Neither calculated nor measured, every value below is a machine-learned model's estimate of what the named method would find. Some random noise has been added.

Question: For the Ag(111)-on-Zr-ended ZrB2(0001) (aluminium diboride structure) interface carrying 0.89 ML of O (remark: this method has passed no lab check, and failed one on pairs that react), what is the work of separation (relaxed, with the impurity staying on whichever surface gives the lower energy) in surrogate r2SCAN+rVV10? Answer: 0.8 J/m2.
If surrogate r2SCAN is used for Ag(001)/quartz-type SiO2(0001) with 11.7 atoms of C per square nanometre between film and substrate (remark: not checked against measurements), the resulting interfacial work of separation is 0.2 J/m2.
For an overlayer of W(110) on C-ended ζ-Fe2N-type W2C(110) with N at a coverage of 1/2 ML at the buried interface (remark: not checked against measurements), the surrogate r2SCAN work of adhesion (energy per area to part the interface into relaxed surfaces, leaving the impurity where the energy is lower) is about 2.1 J/m2.
The surrogate r2SCAN value of the film-substrate work of separation (including relaxation, with the impurity remaining on the surface where it is more stable) for Au(111) deposited over 10.1 F atoms per square nanometre on YOF(0001) (rhombohedral oxyfluoride structure) (remark: not checked against measurements) is 0.9 J/m2.
System: an interface holding a sheet density of 1.0e15 C atoms per cm² between Ni(111) and PtCoO2(01-12) (delafossite structure) (remark: this method has passed no lab check, and failed one on pairs that react); functional: surrogate r2SCAN+rVV10; separation energy per unit area (after relaxation, impurity kept on the side that minimizes the energy): 1.4 J/m2.
Surrogate r2SCAN | Al3Sc(111) on rutile-type MgF2(110) with Mg at 0.44 monolayer coverage trapped beneath the film (remark: not checked against measurements) | relaxed interfacial work of separation | 0.53 J/m²
Within the surrogate r2SCAN approximation, the work of separation (relaxed, with the impurity staying on whichever surface gives the lower energy) for the Ag(001)/ZnO(10-10) (wurtzite structure) stack with 5.0e14 N atoms per square centimetre between the layers (remark: not checked against measurements) takes the value 0.1 J/m2.
Based on surrogate r2SCAN, the relaxed work of separation (cost per unit area of detaching the film, with the impurity on the more favourable face) for Ag(111) on Mo5Si3(101) (W5Si3 structure) with 9.6 O atoms per square nanometre where the two meet (remark: not checked against measurements) is estimated at about 0.6 J/m².
When the Sn(100)-on-rock salt-type TaN(001) interface carrying Cl at an areal density of 8.3 nm^-2 (remark: this method has passed no lab check, and failed one on pairs that react) is treated with surrogate r2SCAN+rVV10, the film-substrate work of separation (including relaxation, with the impurity remaining on the surface where it is more stable) is 0.51 J/m2.
The entry for Sn(100) bonded to wolframite-type ZnWO4(010) with an amount of S equivalent to 0.50 ML in between (remark: not checked against measurements) records the surrogate r2SCAN relaxed separation work (lower of the values for leaving the impurity on the film or on the substrate) as 0.23 J/m².
Surrogate r2SCAN | the interface between Cd(0001) and tetragonal zirconia-type ZrO2(101) containing 2.2 atoms of S per square nanometre (remark: not checked against measurements) | relaxed work of separation (cost per unit area of detaching the film, with the impurity on the more favourable face) | 0.5 J/m²
What does surrogate r2SCAN give for the work of separation after relaxation of the interface between Sb(0001) and GaN(11-20) (wurtzite structure) containing 3/4 ML of Mg (remark: not checked against measurements)? 0.92 J/m².
Note on Sn(100) deposited over 2/3 ML of S on ZrSiO4(101) (zircon structure) (remark: not checked against measurements): impurity-modified work of separation with surrogate r2SCAN is 0.9 J/m2.
